Rough figures, taken from calculations and perturbed at random.

Property: pair binding energy for neutral defects (> 0 is attractive); system: Zn on Ga's site next to interstitial Li in zinc-blende GaAs (F-43m); approximate hybrid DFT (HSE06) value: 1.9 eV.
Within the approximate HSE06+SOC approximation, the change in electron Schottky barrier height for Se for Ge in plane 5 (site 3, with 1 Ge and 3 Si as neighbours) at a contact of amorphous Ti0.50(Si,Ge)0.50 on Si0.5Ge0.5, sample 4 takes the value about -0.64 eV.
The approximate DFT (r2SCAN) data give the migration barrier ΔE_m in all three dimensions (upper limit) for titanium diffusing interstitially in monoclinic ZrO2 (q=+2) (remark: If the spin changes on the way, to 2 unpaired electrons, the barrier in HSE06 could be as low as 2.35 eV) as about 3.13 eV.
As for tin diffusing interstitially in 3C-SiC (q=+4), the 3D migration barrier with approximate hybrid DFT (HSE06) comes out at 4.96 eV.
With exchange and correlation described by approximate DFT (r2SCAN), the vacancy formation energy for migration of the Mn_Ni–V_Ni pair in Ni is about 1.5 eV.
